ML estimates:

ML-r2SCAN with HSE06 band edges run on NaCaSiO3(OH) (P21), Li on Ca's site (remark: further charges may be stable) finished: trap level Et − Ev (0/−1) = 1.85 eV
ML-r2SCAN with HSE06 band edges run on monoclinic bismuth oxyfluoride (P21/c, monoclinic), missing F atom (v_F) (remark: further charges may be stable) finished: trap level Et − Ev (0/−1) = 3.60 eV
ML-DD-RSH-CAM run on monoclinic Mg3BeGe4As6P2 (C2, monoclinic), missing As atom (v_As) (remark: further charges may be stable) finished: trap level Et − Ev (0/−1) = 0.75 eV
ML-r2SCAN with HSE06 band edges run on orthorhombic cesium osmium hydride (Cs3OsH7) (Fmm2, orthorhombic), substitutional C on the H site (C_H) (remark: further charges may be stable) finished: trap level Et − Ev (0/−1) = 2.17 eV
ML-hybrid DFT (HSE06) run on triclinic HgC8F15 (P-1, triclinic), substitutional S on the F site (S_F) (remark: further charges may be stable) finished: trap level Et − Ev (0/−1) = 2.75 eV
ML-r2SCAN with HSE06 band edges run on tetragonal Cd2SnSiP4 (I-4, tetragonal), substitutional Al on the Si site (Al_Si) (remark: further charges may be stable) finished: trap level Et − Ev (0/−1) = 0.05 eV
ML-r2SCAN with HSE06 band edges run on orthorhombic potassium triniobate (Cmcm, orthorhombic), substitutional Au on the Nb site (Au_Nb) (remark: further charges may be stable) finished: trap level Et − Ev (0/−1) = 1.98 eV
ML-r2SCAN with HSE06 band edges run on fischesserite (Ag3AuSe2), substitutional As on the Se site (As_Se) (remark: further charges may be stable) finished: trap level Et − Ev (0/−1) = 0.13 eV
ML-r2SCAN+rVV10 with HSE06 band edges run on GeS2 (P21/c), O on S's site (remark: further charges may be stable) finished: trap level Et − Ev (0/−1) = 3.28 eV
ML-r2SCAN+rVV10 with HSE06 band edges run on Rb2Si2S5 (C2/c), B on Si's site (remark: further charges may be stable) finished: trap level Et − Ev (0/−1) = 1.46 eV
ML-hybrid DFT (HSE06) run on GaSi3P2 (P1), Ge on P's site (remark: further charges may be stable) finished: trap level Et − Ev (0/−1) = 0.13 eV
ML-DD-RSH-CAM run on triclinic Sr4Ca8Hf9Zr2TiO36 (P-1, triclinic), substitutional Cl on the O site (Cl_O) (remark: further charges may be stable) finished: trap level Et − Ev (0/−1) = 5.71 eV
ML-r2SCAN with HSE06 band edges run on SrY2O4 (Pnma), Sr on Y's site (remark: further charges may be stable) finished: trap level Et − Ev (0/−1) = 1.03 eV
ML-hybrid DFT (HSE06) run on B1 aluminum nitride, substitutional Pd on the N site (Pd_N) (remark: further charges may be stable) finished: trap level Et − Ev (0/−1) = 3.32 eV
ML-r2SCAN+rVV10 with HSE06 band edges run on orthorhombic copper antimony diselenide (Pnma, orthorhombic), substitutional N on the Se site (N_Se) (remark: further charges may be stable) finished: trap level Et − Ev (0/−1) = 0.00 eV
ML-hybrid DFT (HSE06) run on CsSbH2I8 (P-1), interstitial H (remark: further charges may be stable) finished: trap level Et − Ev (0/−1) = 1.17 eV
ML-hybrid DFT (HSE06) run on BN (P63/mmc), C on N's site (remark: further charges may be stable) finished: trap level Et − Ev (0/−1) = 2.34 eV
ML-DD-RSH-CAM run on monoclinic Ca6Sb2AsP (P21/c, monoclinic), substitutional C on the Sb site (C_Sb) (remark: further charges may be stable) finished: trap level Et − Ev (0/−1) = 1.24 eV
ML-hybrid DFT (HSE06) run on Cd2ZnTe2Se (Cmc21), Li on Cd's site (remark: further charges may be stable) finished: trap level Et − Ev (0/−1) = 0.04 eV
ML-hybrid DFT (HSE06) run on orthorhombic calcium tin arsenide (Ca5Sn2As6) (Pbam, orthorhombic), substitutional Mn on the Sn site (Mn_Sn) (remark: further charges may be stable) finished: trap level Et − Ev (0/−1) = 0.10 eV
ML-r2SCAN with HSE06 band edges run on orthorhombic ordered Ga0.5Al0.5N (Pmc21, orthorhombic), substitutional Mg on the Ga site (Mg_Ga) (remark: further charges may be stable) finished: trap level Et − Ev (0/−1) = 0.73 eV
ML-DD-RSH-CAM run on tetragonal ordered Mg0.5Cd0.5Te (I-42d, tetragonal), substitutional Ga on the Cd site (Ga_Cd) (remark: further charges may be stable) finished: trap level Et − Ev (0/−1) = 2.45 eV
ML-r2SCAN with HSE06 band edges run on hexagonal ZrSi2N4 (P6122, hexagonal), missing Si atom (v_Si) (remark: further charges may be stable) finished: trap level Et − Ev (0/−1) = 1.62 eV
ML-r2SCAN with HSE06 band edges run on cubic protactinium rhodium antimonide (Pa3Rh3Sb4) (I-43d, cubic), substitutional Au on the Sb site (Au_Sb) (remark: further charges may be stable) finished: trap level Et − Ev (0/−1) = 0.26 eV
ML-r2SCAN with HSE06 band edges run on FeSe2 (Pnnm), N on Se's site (remark: further charges may be stable) finished: trap level Et − Ev (0/−1) = 0.99 eV
ML-hybrid DFT (HSE06) run on triclinic BaTa3Ti2AlZnN10 (P-1, triclinic), missing N atom (v_N) (remark: further charges may be stable) finished: trap level Et − Ev (0/−1) = 2.65 eV
ML-DD-RSH-CAM run on trigonal BaAg2NiV2O8 (P-3, trigonal), missing Ag atom (Va_Ag) (remark: further charges may be stable) finished: trap level Et − Ev (0/−1) = 1.17 eV
ML-r2SCAN with HSE06 band edges run on monoclinic francium vanadium oxide (FrVO3) (Cm, monoclinic), missing Fr atom (Va_Fr) (remark: further charges may be stable) finished: trap level Et − Ev (0/−1) = 1.31 eV
ML-r2SCAN+rVV10 with HSE06 band edges run on orthorhombic cesium tetrabromozincate (Pnma, orthorhombic), missing Br atom (v_Br) (remark: further charges may be stable) finished: trap level Et − Ev (0/−1) = 3.78 eV
ML-hybrid DFT (HSE06) run on tetragonal beryllium oxide (P42/mnm, tetragonal), substitutional Ni on the Be site (Ni_Be) (remark: further charges may be stable) finished: trap level Et − Ev (0/−1) = 5.80 eV
ML-hybrid DFT (HSE06) run on tetragonal cadmium indium sulfide (I-4, tetragonal), In self-interstitial (In_i) (remark: further charges may be stable) finished: trap level Et − Ev (0/−1) = 2.66 eV
ML-hybrid DFT (HSE06) run on sanmartinite (zinc tungstate), substitutional N on the O site (N_O) (remark: further charges may be stable) finished: trap level Et − Ev (0/−1) = 1.79 eV